Rough figures, taken from calculations and perturbed at random

alpha-calcium difluoride, yttrium-vacancy pair (YCa–VF) by approximate DFT-HSE06 -> binding energy (positive if they attract) (Y_Ca(+1) + v_F(+1) → Y_Ca–v_F(+2)) -0.16 eV